Estimates, from a fitted model

# ML-estimated volume per atom [Å³]; ML-estimated formation enthalpy per atom [eV per atom]; ML-estimated thermal conductivity [W/(m K)]; ML-estimated bulk modulus B [GPa]; ML-estimated highest zone-centre phonon frequency [cm-1]
MnSrSi4O7 is 13.6, -2.84, 2.77, 100, 1048
RbEr2Ag3Se5 is 25, -1.23, 0.64, 48, 205
LiI3 is 37, -0.67, 0.68, 10, 281
CoGe6S7Br12 is 29, -0.63, 1.16, 13, 413
B3SbH6C12Br3 is 14.9, -0.02, 3.29, 11, 3384
Rb2V4Cd3O14 is 15.2, -2.17, 1.74, 60, 941
SbH7C5I2N2Cl2 is 16.6, -0.13, 1.51, 10, 3079
RbTeCl3 is 32, -1.29, 0.52, 14, 293
cubic NaNiCuF6 (Fd-3m, No. 227) is 12.1, -2.18, 2.67, 47, 592
GaK2O12Si4Sm is 14.5, -3.05, 1.82, 68, 1098
CuH3C5Ti2ClO2 is 13.0, -0.70, 2.92, 26, 2845
AgWNO5 is 13.2, -1.14, 0.89, 43, 1367
K3AlTe3 is 38, -1.12, 0.78, 15, 305
N4O3 is 13.5, 0.24, 2.86, 9, 2111
Ca2Ce4Ag4F7 is 19.2, -2.50, 5.9, 64, 300
Na0.5Li0.5FeO2 is 10.0, -1.88, 5.6, 130, 651